ML estimates for materials that may not exist (not first-principles results):

the (011) Sr3Pt2O7 surface (P2/c) was studied in an ML model of the study of adsorption in HSE06 (starting from r2SCAN+rVV10's structures), where its adsorption energy of O by HSE06 equals 2.18 eV. The (021) surface of Y3Ni3Cu (Cmcm) was studied in an ML model of the study of adsorption in HSE06 (starting from r2SCAN's structures), where its adsorption energy of N by HSE06 equals -1.58 eV. Within ML-RPBE, the (110) Ta3Mn2C surface (P4_132) is found to have an adsorption energy of CH3 by RPBE of -0.22 eV. the (100) Cu4ZrTe4 surface (P-43m) was studied in ML-RPBE, where its adsorption energy of N by RPBE equals 1.77 eV. the (100) Fe3PtN surface (P-4m2) was studied in ML-RPBE, where its adsorption energy of CO by RPBE equals -1.42 eV. the (011) Nb2WRe5N12 surface (Amm2) was studied in an ML model of the study of adsorption in HSE06+D4 (starting from r2SCAN's structures), where its adsorption energy of O by HSE06+D4 equals -0.76 eV. Within an ML model of the study of adsorption in HSE06+D4 (starting from r2SCAN's structures), the (100) surface of Ta2O5 (C2/c) is found to have an adsorption energy of NH3 by HSE06+D4 of -1.32 eV. the (021) TaPt3 surface (Pmmn) was studied in an ML model of the study of adsorption in HSE06+D4 (starting from r2SCAN's structures), where its adsorption energy of COOH by HSE06+D4 equals -1.70 eV.